Approximate values from a learned model for materials that may not exist (not simulated directly)

V14Te2Mo2As15P15 (space group P-4m2)
functional: ML-optB88-vdW
predicted VBM–CBM gap: 0.00 eV

amorphous Ge14Se55S31 (at.%)
functional: ML-r²SCAN+D3
remark: a learned potential made the glass
predicted gap without tail states: 1.93 eV

β-Al1.5Ga0.5O3–β-Al0.75In0.5Ga0.75O3 heterointerface, pseudomorphic on β-Ga2O3(010)
functional: an ML model of a dielectric-dependent hybrid+SOC
remark: this method failed a lab check
valence band offset (first layer relative to the second layer): -0.17 eV

Hf/4H-SiC(000-1) interface
functional: ML-r2SCAN meta-GGA
γ_int: -0.47 J/m^2

cubic ScAl3(110)/cubic MgAu(100) stack
functional: ML-r²SCAN+rVV10
remark: this method failed a lab check
work of separation per unit area: 2.56 J/m^2

Na8Ge3Se2S6 (space group P21, #4)
functional: ML-HSE06 hybrid DFT
predicted VBM–CBM gap: 2.86 eV

(10-14)-oriented Ga2Ca4As2P4S13 surface (space group P63/mmc, #194), from the bulk band edges
functional: ML-HSE06 hybrid DFT
VBM depth below vacuum: 6.10 eV

(111)-oriented Ca2TeS surface (space group Pmma, #51)
functional: ML-r²SCAN+rVV10
surface energy σ: 0.58 J/m^2

amorphous Zr91Si9 oxynitride with 50% N
functional: ML-r²SCAN+rVV10
remark: a learned potential made the glass
per-atom formation energy: -2.56 eV per atom

(20-1)-oriented Ac2YLi3Se6 surface (space group C2/m, #12)
functional: an ML model of the study of adsorption in HSE06 (starting from r²SCAN's structures)
DFT-HSE06 adsorption energy of atomic hydrogen: 1.39 eV

Be6GeSe2S5 (space group C2, #5), Bi at the Se position, in the growth regime where the defect forms most readily
functional: ML-r²SCAN+rVV10 with HSE06 band edges
remark: further charges may be stable
ΔH_f (E_F = E_VBM + E_g/2): 2.37 eV

nitrogen in nickel at 550 K
functional: ML-r2SCAN meta-GGA
segregation free energy at grain boundaries (ΔF_seg): -0.87 eV

Pd2SrCa4 (space group P21/m, #11)
functional: ML-r2SCAN meta-GGA
predicted VBM–CBM gap: 0.00 eV

(10-14)-oriented CaTiB2O6 surface (space group R-3, #148), from the bulk band edges
functional: ML-HSE06 hybrid DFT
VBM depth below vacuum: 8.19 eV

amorphous Al45Si42Co13 oxide
functional: ML-r²SCAN+rVV10
remark: a learned potential made the glass
density: 2.86 g cm⁻³

ThKSe2F (space group P21/m, #11), interstitial F diffusion, ion charge: -1, path: the easiest
functional: ML-HSE06 on a learned potential's paths
E_m: 0.49 eV

C8H10PdN12 (space group P-1, #2)
functional: ML-r²SCAN+rVV10
remark: without LO-TO splitting
highest Γ-point phonon frequency: 3449 cm^-1

amorphous In35Si10Se55 (at.%)
functional: ML-r²SCAN+D3
remark: a learned potential made the glass
ΔE_form: -0.56 eV per atom

HfSe2 monolayer in contact with NbN(100)
functional: ML-r²SCAN+rVV10
unrelaxed W_sep: 1.27 J/m^2

Ta7Cu6LuO22 (space group P212121, #19)
functional: ML-r2SCAN meta-GGA
orientation-averaged linear expansion coefficient α(300 K): 4.9 ppm/K

ZrNi2Cu (space group Pmmn), (010) surface
functional: an ML model of the study of adsorption in HSE06+D4 (starting from r²SCAN's structures)
adsorption energy E_ads of CO calculated using HSE06 with the D4 dispersion correction: -2.26 eV

PbHf0.25Ti0.75O3–CaTiO3 heterointerface, pseudomorphic on Sr0.5Pb0.5SnO3(001)
functional: an ML model of a dielectric-dependent hybrid+SOC
remark: this method failed a lab check
valence band offset (first layer relative to the second layer): 0.80 eV

Mg3AsSe3 (space group R3c, #161)
functional: ML-r2SCAN meta-GGA
conduction-band effective mass: 0.57 m₀

amorphous Si18As40Se42 (at.%)
functional: ML-r²SCAN with HSE06's shift
remark: a learned potential made the glass; this method failed a lab check
predicted E_g (Tauc): 1.66 eV